Predictions of a model fitted to DFT for real and hypothetical materials (not simulated directly)

At the ML-DFT-r2SCAN level, tetragonal intermetallic Pd$_2$Ga$_5$Cu (I4/mmm, #139) shows a plasma frequency of 6.82 eV. At the ML-r2SCAN+rVV10 level, non-crystalline Nb$_2$O$_5$-ZrO$_2$-Y$_2$O$_3$ (46.2 mol% Nb$_2$O$_5$ and 5.3 mol% Y$_2$O$_3$, balance ZrO$_2$) (remark: a learned potential made the glass) shows a formation energy of -3.16 eV/atom.